Provenance: each value below was estimated by a machine-learned model emulating the named method, and none was calculated or measured. Some random noise has been added.

The relaxed work of separation (cost per unit area of detaching the film, with the impurity on the more favourable face) obtained with ML-estimated r2SCAN for BaWO4(001) (scheelite structure) coated with In(101), with Al at an areal density of 6.9 nm^-2 at the boundary (remark: not checked against measurements) is 0.5 J/m2.
In ML-estimated HSE06, the defect-defect binding energy associated with the 1NN complex of the Re-on-Si substitution with interstitial Fe in SiGe (remark: all defects neutral) is about 2.01 eV.
If you need the relaxed film-substrate work of separation for the Au(001)/scheelite-type CaWO4(001) boundary decorated with 1.3e15 atoms/cm² of O (remark: this method failed a lab check: a work of adhesion's change between two substrates), ML-estimated r2SCAN+rVV10 gives 0.2 J/m2.
Result for one Sc atom in an interstitial position where GdSi (FeB type) meets Si(110) (remark: an idealized interface), ML-estimated r2SCAN level, interfacial segregation energy: -1.8 eV.
We consider silicon containing Na on a host lattice site and substitutional Mg on the Si site as nearest neighbours (remark: all defects neutral), for which the ML-estimated HSE06 defect-pair binding energy is 2.0 eV.
Entry for Sb at a site normally held by Ge in the first coordination shell of interstitial Co in germanium: ML-estimated HSE06 binding energy (separated minus paired, all defects neutral) = 0.49 eV.
The ML-estimated r2SCAN prediction for the segregation energy (minimum dopant energy over interface sites minus its energy within the semiconductor) of substitutional Ga located at the Ge(001)/Ti5Si3 boundary (remark: an idealized interface) is about -0.8 eV.
The ML-estimated r2SCAN+rVV10 prediction for the relaxed separation work of the Ir(111)/ZrO2(-111) (baddeleyite structure) junction incorporating 1/4 ML of C (remark: this method failed a lab check: a work of adhesion's change between two substrates) is 1.2 J/m².
Note that the ML-estimated HSE06 neutral-state binding energy for the first-neighbour pair formed by interstitial Fe and Bi substituting for Hf in HfO2 (Pca21) is about 1.6 eV.
Note that the ML-estimated r2SCAN segregation energy (best interface site versus semiconductor bulk, negative values favour pile-up) for amorphous HfO2 on Ge(001) with an extra Nb atom between lattice sites at the interface (remark: an idealized interface; a learned potential made the glass) is -2.97 eV.
The table lists the ML-estimated HSE06 neutral-state binding energy for zircon, ZrSiO4 containing F substituting for O and the Nb_i defect as nearest neighbours as -0.92 eV.
